tetragonal Cr5Al2P (I4/mcm) by ML-r²SCAN → R(633 nm) 52.3 %
monoclinic Mg3CoFe2 (P21/m) by ML-r²SCAN → R(633 nm) 58.1 %
hexagonal Mg3FeGa9Si5 (P-62m) by ML-r²SCAN → R(633 nm) 61.8 %
tetragonal Sr2CaS2 (P4/mbm) by ML-r2SCAN+rVV10 → R(633 nm) 23.7 %